Machine-learning estimates for real and hypothetical materials (not simulated directly)

Calculations on a Nb_Mo center in yttrium molybdate in Pba2, orthorhombic with ML-r2SCAN with HSE06 band edges (remark: further charges may be stable) yield a transition level above valence band (+1/0) of 1.1 eV.
With ML-r2SCAN with HSE06's shift, we obtain for glassy Al24.6Zn10Si4.2Sr2.9O58.2 (remark: a learned potential made the glass; this method failed a lab check) an estimated Tauc gap of 4.4 eV.
Calculations on Co3O(SO4)2 in Cmcm with ML-DFT-r2SCAN yield a hole mass of 6 m_e.
Calculations on CoFeGe2 in Cmmm, orthorhombic with ML-DFT-r2SCAN yield an estimated band gap of 0.0 eV.